Estimated by a model fitted to DFT

crystal; symmetry; system; theory; result
4H-SiC; -; Mg_Si-Ti_C complex; estimated HSE06; binding energy with the Fermi level at mid-gap 1.22 eV
h-BN; P63/mmc; Na substituting for B paired with a vacancy on the B site; estimated HSE06; binding energy (positive if they attract) (Fermi level at the valence band's top) 4.85 eV